Machine-learning estimates, not calculations

Crystal, Method, Remark, Work of separation W_sep [J m⁻²]
Rh(111)/Ti₂GaC(0001) stack, surrogate r²SCAN+rVV10, -, 6.1
hexagonal YSi₂(112̄0)/RbYS₂(0001) stack, surrogate r²SCAN+rVV10, this method failed a lab check: work of separation, 0.3
Co₂FeGa(111)/RuSi(100) stack, surrogate r²SCAN+rVV10, this method failed a lab check: work of separation, 4.8
LiTl(110)/Na₃P(0001) stack, surrogate r²SCAN+rVV10, this method failed a lab check: work of separation, 0.6
hexagonal MoS₂(0001)/RbCl(110) stack, surrogate r²SCAN+rVV10, -, 0.2
P63/mmc Co(10-10) on Fm-3m NiSi2(110), surrogate r²SCAN+rVV10, -, 3.6
TaIr₃(111)/YRh₂(111) stack, surrogate r²SCAN+rVV10, -, 4.2
I4/mmm HfH2(112) on Fm-3m Au(100), surrogate r²SCAN+rVV10, -, 2.8
Zr₅Te₄(100)/Ti₂Se(010) stack, surrogate r²SCAN+rVV10, -, 1.2
Pm-3m VIr3(110) on Im-3m W(111), surrogate r²SCAN+rVV10, -, 6.5
Na(111)/LaYO₃(110) stack, surrogate r²SCAN+rVV10, this method failed a lab check: work of separation, 0.8
Sn(100) coating on orthorhombic perovskite-structured LaInO₃(001), surrogate r²SCAN+rVV10, this method failed a lab check: a work of adhesion's change between two substrates, 0.9
R-3m PtTe(0001) on Pm-3m AuZn(110), surrogate r²SCAN+rVV10, -, 1
ZrGe(001)/AlAs(111)A stack, surrogate r²SCAN+rVV10, this method failed a lab check: work of separation, 1.5
Cd(0001) coating on pseudobrookite-structured Ta₃N₅(011), surrogate r²SCAN+rVV10, this method failed its lab check, 0.8
Er(101̄1)/KYS₂(0001) stack, surrogate r²SCAN+rVV10, this method failed a lab check: work of separation, 0.6